Surrogate-model predictions

Crystal, Functional, Remark, Work of separation [J m⁻²]
Pm-3m Ni3Si(111) on I4/mmm VNi3(112), surrogate r2SCAN+rVV10, -, 5.3
Cr₃Si(111)/Ti₈C₅(0001) stack, surrogate r2SCAN+rVV10, -, 5.9
NbC(100)/CsPbF₃(110) stack, surrogate r2SCAN+rVV10, this method failed a lab check: work of separation, 0.7
Be(101̄0)/NbRu(101) stack, surrogate r2SCAN+rVV10, -, 4.9
Mo₂GaC(0001)/CuAlSe₂(110) stack, surrogate r2SCAN+rVV10, this method failed a lab check: work of separation, 2.5
TaGe₂(101̄0)/AlF₃(011̄2) stack, surrogate r2SCAN+rVV10, this method failed a lab check: work of separation, 0.8
tetragonal MoO₂(100)/Pd(110) stack, surrogate r2SCAN+rVV10, -, 1.7
FePt(001)/Y₃TaO₇(010) stack, surrogate r2SCAN+rVV10, this method failed a lab check: work of separation, 1
P6/mmm LaCu2(10-11) on Cmc21 Ge2ON2(100), surrogate r2SCAN+rVV10, this method failed a lab check: work of separation, 3.4
TiRu(100)/RuTe₂(110) stack, surrogate r2SCAN+rVV10, this method failed a lab check: work of separation, 3.4
I4/mmm In(110) on R-3m RbHoO2(10-14), surrogate r2SCAN+rVV10, this method failed a lab check: work of separation, 0.6
I4/mcm TiSb2(101) on P-421c Pd4Se(100), surrogate r2SCAN+rVV10, -, 3.2
Pm-3m VRh3(100) on Pnma Ru4Si3(001), surrogate r2SCAN+rVV10, -, 5
ScPt(110)/LaScO₃(100) stack, surrogate r2SCAN+rVV10, this method failed a lab check: work of separation, 1.8
Nb₃Te(100)/CsO(010) stack, surrogate r2SCAN+rVV10, this method failed a lab check: work of separation, 1.6
Nb(110) bonded to Fe2P-structured Pd₂Si(112̄1), surrogate r2SCAN+rVV10, "this method has passed no lab check, and failed one on pairs that react", 3.8